Estimated by a model fitted to DFT

At the surrogate HSE06 level, Ba at a Hf site next to an extra, interstitial O atom in monoclinic HfO2 shows a charge-conserving binding energy for Ba_Hf(0) + O_i(+1) → Ba_Hf–O_i(+1) of 1.53 eV.